GeTbTe2I [P-4]
functional: ML-r2SCAN
G: 10.5 GPa

CaMg2S2O [R-3]
functional: ML-r2SCAN+rVV10
G: 50 GPa

Rh3PtGe2Si2 [P-31c]
functional: ML-r2SCAN
G: 66 GPa

InGa4Sn [P1]
functional: ML-r2SCAN
G: 14.4 GPa

PaHSeCl [R3m]
functional: ML-r2SCAN+rVV10
G: 19.4 GPa

Ti3WC4 [P63/mmc]
functional: ML-r2SCAN
G: 218 GPa

Ca2MgMoO6 [Fm-3m]
functional: ML-r2SCAN
G: 83 GPa

GdY8InO12 [P2_1]
functional: ML-r2SCAN
G: 54 GPa

La2NF2 [P-3m1]
functional: ML-r2SCAN+rVV10
G: 50 GPa

Ag2FeSiSe4 [Pmn2_1]
functional: ML-r2SCAN
G: 15.6 GPa

Sr2NiIr3Sb4 [P1]
functional: ML-r2SCAN
G: 32.7 GPa

K2S [Fm-3m]
functional: ML-r2SCAN
G: 10.1 GPa

Pt3Rh5 [Pmm2]
functional: ML-r2SCAN
G: 107 GPa

Hf2O3Se [P21/c]
functional: ML-r2SCAN+rVV10
G: 70 GPa

NiCuGa6 [I4/mmm]
functional: ML-r2SCAN
G: 31.7 GPa

Ba2Hf4ZrS10 [P3m1]
functional: ML-r2SCAN+D4
G: 31.2 GPa